ML-HSE06 gives amorphous Ge0.25As0.06Sb0.18Te0.51 (remark: a learned potential made the glass) a predicted gap without tail states of 1.2 eV. ML-r2SCAN+rVV10 predicts that a neutral vacant P site in Ba6Bi2PSb in P2_1/c (at the P-rich extreme) has an E_form of 3.2 eV.